Neural-network predictions for possibly hypothetical materials (not first-principles results)

At the ML-r²SCAN+rVV10 level, the hexagonal CuAlO2 (11-20)/hexagonal BN (0001) interface (remark: this method failed a lab check) shows a work of separation of 0.4 J/m². According to ML-r²SCAN+rVV10, In2Ge2S5 in P2/m has a predicted band gap of 0.7 eV. At the ML-r²SCAN+rVV10 with HSE06 band edges level, LiAlO2 (100) (γ-LiAlO2 structure) with a CuAu (101) overlayer shows an electron barrier of 2.8 eV. At the ML-r2SCAN meta-GGA level, a neutral N vacancy in Ti3HfN in Cmcm (N-rich) shows a defect formation energy of 4.7 eV.